Provenance: each value below was estimated by a machine-learned model emulating the named method, and none was calculated or measured. Some random noise has been added.

For reference, the ML-predicted HSE06 pair binding energy for SiGe, ordered as zinc blende (the real alloy is random) containing Al on the Si sublattice and substitutional Be on the Ge site as nearest neighbours (remark: all defects neutral) is 0.19 eV.
In the ML-predicted r2SCAN description of Cr(110)/TiB(210) (FeB structure) with a sheet density of 3.8e14 C atoms per cm² between film and substrate (remark: not checked against measurements), the relaxed interfacial work of separation is 4.5 J/m2.
The predicted pair binding energy for Cd on the Cu sublattice next to Si substituting for O in Cu2O (Pn-3m) (remark: all defects neutral), using ML-predicted HSE06, is 1.2 eV.
Entry for one Sb atom in place of a host O atom and the Ta_i defect in adjacent positions in the SrTiO3 lattice: ML-predicted HSE06 binding energy (drop in energy from two distant neutral defects to one neutral pair) = about 3.7 eV.
The short answer is that the ML-predicted HSE06 pair binding energy (neutral charge states, negative if unbound) for substitutional C on the S site paired with the V_W defect at nearest-neighbour distance in monolayer WS2 is 1.0 eV.
This section concerns the centre in wurtzite AlN resulting from the capture of a single Ni interstitial by an empty N lattice site, whose binding energy (energy released when two neutral defects form a neutral pair) in ML-predicted HSE06 is about 4.4 eV.
The ML-predicted HSE06 functional places the defect-defect binding energy for zinc-blende GaSb containing W occupying one Ga site and interstitial H as nearest neighbours (remark: all defects neutral) at 1.86 eV.
According to ML-predicted r2SCAN, the interfacial work of separation (both surfaces relaxed, impurity retained by the one that binds it more strongly) for the interface between Mo(110) and rock salt-type TaN(001) containing B at a dose of 9.4e14 cm^-2 (remark: not checked against measurements) equals about 3.6 J/m2.
Our ML-predicted HSE06 estimate of the binding energy (drop in energy from two distant neutral defects to one neutral pair) for a defect pair in SiGe with Ga substituting for Ge next to an interstitial Al atom is 1.26 eV.
System: the 1NN complex of an interstitial Au atom with substitutional Al on the Si site in SiGe, ordered as zinc blende (the real alloy is random) (remark: all defects neutral); functional: ML-predicted HSE06; pair binding energy: about 1.1 eV.
Applied to Cd on Si(001) with H at an interstitial site at the interface (remark: an idealized interface), ML-predicted r2SCAN gives the interface segregation energy as -0.9 eV.
For a complex of the F_i defect and a single La atom replacing Cu at nearest-neighbour separation in cuprite Cu2O, ML-predicted HSE06 gives the neutral-pair binding energy as about 3.2 eV.
For a system consisting of the Zr interstitial located at the Si(001)/Sc boundary (remark: an idealized interface), the ML-predicted r2SCAN segregation energy (minimum dopant energy over interface sites minus its energy within the semiconductor) is about -1.3 eV.
For silicon containing the Sb-on-Si substitution and a single Be atom replacing Si as nearest neighbours (remark: all defects neutral), ML-predicted HSE06 gives the defect-defect binding energy as 2.24 eV.
If you need the neutral-state binding energy for the Li interstitial and substitutional Sb on the Se site in adjacent positions in the zinc-blende ZnSe lattice, ML-predicted HSE06 gives 1.81 eV.
